Surrogate-model predictions

We ran ML-r²SCAN+rVV10 on Pnma YScO3(100) on Fm-3m CdF2(110) and found that its work of interfacial separation is 1.7 J/m^2. We ran ML-r²SCAN+rVV10 on Im-3m Mo(111) on Fd-3m LaRu2(100) and found that its work of interfacial separation is 4.3 J/m^2. We ran ML-r²SCAN+rVV10 on a film of WC(11$\bar{2}$0) on La$_{4}$Ti$_{3}$O$_{12}$(0001) (remark: this method failed a lab check: work of separation) and found that its work of interfacial separation is 2.4 J/m^2. When a film of HfRu(110) on Hf$_{5}$Te$_{4}$(110) is calculated with ML-r²SCAN+rVV10, the work of interfacial separation is 2.1 J/m^2. When a film of PrH$_{2}$(110) on Zr$_{2}$InN(0001) is calculated with ML-r²SCAN+rVV10, the work of interfacial separation is 2 J/m^2. When P-3m1 Ge2As2Te5(0001) on R-3m RbSmSe2(0001) is calculated with ML-r²SCAN+rVV10, the work of interfacial separation is 0.3 J/m^2. When a film of Ta$_{2}$Se$_{3}$(10$\bar{1}$) on Ca$_{2}$SnO$_{4}$(101) is calculated with ML-r²SCAN+rVV10 (remark: this method failed a lab check: work of separation), the work of interfacial separation is 1 J/m^2. When a CuAu(101)/B-terminated MoB$_{2}$(0001) stack is calculated with ML-r²SCAN+rVV10 (remark: this method has passed no lab check, and failed one on pairs that react), the work of separation (WoS) is 2.6 J/m^2. When a film of TiSi$_{2}$(010) (Fddd) on BaMg$_{2}$Bi$_{2}$(0001) is calculated with ML-r²SCAN+rVV10 (remark: this method failed a lab check: work of separation), the work of interfacial separation is 1.6 J/m^2. When a film of hexagonal NbN(10$\bar{1}$0) on Ge(110) is calculated with ML-r²SCAN+rVV10 (remark: this method failed a lab check: work of separation), the work of interfacial separation is 1.3 J/m^2. We ran ML-r²SCAN+rVV10 on R-3 Mo3Te4(01-12) on Cmcm TiSi2(010) and found that its work of interfacial separation is 1.3 J/m^2. When a Rh(001)/Ta$_{2}$B(101) stack is calculated with ML-r²SCAN+rVV10 (remark: this method has passed no lab check, and failed one on pairs that react), the work of separation (WoS) is 5.7 J/m^2. We ran ML-r²SCAN+rVV10 on a film of PdSi(111) on ThN(111) and found that its work of interfacial separation is 3.3 J/m^2. We ran ML-r²SCAN+rVV10 on a film of Zr$_{5}$Al$_{3}$C(10$\bar{1}$0) on hexagonal NbN(10$\bar{1}$2) and found that its work of interfacial separation is 3.7 J/m^2. When a film of NbAs(001) on ZnTe(110) is calculated with ML-r²SCAN+rVV10 (remark: this method failed a lab check: work of separation), the work of interfacial separation is 2.1 J/m^2. We ran ML-r²SCAN+rVV10 on a film of CdZnTe$_{2}$(112) [zincblende (110)] on CoSb$_{3}$(110) and found that its work of interfacial separation is 0.8 J/m^2. We ran ML-r²SCAN+rVV10 on a film of TbAs(100) on ZrSi(010) and found that its work of interfacial separation is 1.3 J/m^2. When a film of K$_{2}$SnCl$_{6}$(100) on NaF(100) is calculated with ML-r²SCAN+rVV10, the work of interfacial separation is 0.2 J/m^2. We ran ML-r²SCAN+rVV10 on Ni(111) on Al-ended AlB2(0001) (aluminium diboride structure) (remark: this method has passed no lab check, and failed one on pairs that react) and found that its work of separation (WoS) is 4.8 J/m^2. We ran ML-r²SCAN+rVV10 on a film of CuCrO$_{2}$(1$\bar{1}$02) on ScAlN$_{2}$(100) [wurtzite (11-20)] and found that its work of interfacial separation is 1.5 J/m^2. We ran ML-r²SCAN+rVV10 on a film of ZrB$_{12}$(100) on MgSc$_{2}$S$_{4}$(100) (remark: this method failed a lab check: work of separation) and found that its work of interfacial separation is 1.1 J/m^2. When a film of LuMg(110) on YB$_{12}$(111) is calculated with ML-r²SCAN+rVV10, the work of interfacial separation is 5 J/m^2. When P63/mmc Co(0001) on R-3m CaCN2(01-12) is calculated with ML-r²SCAN+rVV10 (remark: this method failed a lab check: work of separation), the work of interfacial separation is 0.7 J/m^2. When a film of NbAs(101) on HoHg(111) is calculated with ML-r²SCAN+rVV10, the work of interfacial separation is 2.7 J/m^2.